Estimates, from a fitted model

ML-estimated lattice constant c [nm]
S$_{17}$Tb$_{2}$ (P6$_{3}$/mmc, hexagonal) = 0.757
Al$_{2}$Ga$_{2}$Tb (I4/mmm, tetragonal) = 0.892
Sr3YS6Rh (R-3c) = 1.400
Ba2SrMnNb2S9 (P-3m1) = 1.010
Co$_{2}$Cs$_{4}$Li$_{2}$O$_{5}$ (P4$_{2}$/mnm, tetragonal) = 0.826
AuZr (P4/nmm, tetragonal) = 0.571
Cu$_{4}$Ge$_{2}$LuNi (R$\bar{3}$m, rhombohedral) = 1.055
FHgKO$_{3}$Pb (P$\bar{6}$m2, hexagonal) = 0.702
GdMn6Ge2Sn4 (P6/mmm) = 0.879
ordered ZrSn$_{0.5}$Si$_{0.5}$ (P6$_{3}$/mmc, hexagonal) = 1.190
Cd$_{2}$InO$_{4}$Sc (P$\bar{3}$m1, trigonal) = 1.310
B$_{2}$Br$_{9}$Cs$_{3}$ (P6$_{3}$/mmc, hexagonal) = 1.037
B$_{8}$Eu$_{2}$Ru$_{7}$ (P4$_{2}$/m, tetragonal) = 0.546
Ca3EuH3O6 (R3m) = 0.862
BrGe$_{2}$V$_{4}$ (P$\bar{6}$2m, hexagonal) = 0.4823
Ag$_{3}$As$_{0.06}$Sb$_{0.94}$S$_{3}$ (R3c, rhombohedral) = 0.944